formula; space group; case; theory; result
Au₆Sn₃Cu₃CoY(112̄3) slab; R3; -; an ML model of the study of adsorption in HSE06 (starting from r2SCAN's structures); adsorption energy of COOH by HSE06 -1.3 eV
BeZnSn2As4; R3; (01-12) surface; ML-RPBE; adsorption energy of O by RPBE 0.1 eV
Hf₃NiP₃(0001) slab; R3̄; -; ML-DFT-r2SCAN; adsorption energy of F by r2SCAN -2.1 eV
K3Ni7Te2; P-4m2; (001) surface; ML-RPBE; adsorption energy of H by RPBE -0.1 eV
Zr₄O₃N(011̄8) slab; R3̄m; -; ML-RPBE; adsorption energy of O by RPBE -2.0 eV
Fe₂CaSiC(112) slab; Cmcm; -; ML-DFT-r2SCAN; adsorption energy of H by r2SCAN -1.0 eV
V12PtSn3; Pmmm; (001) surface; ML-DFT-r2SCAN; adsorption energy of Cl by r2SCAN -2.7 eV
Cu₄Mg₈Y(110) slab; I4/mmm; -; an ML model of the study of adsorption in HSE06+D4 (starting from r2SCAN+rVV10's structures); adsorption energy of O by HSE06+D4 -2.3 eV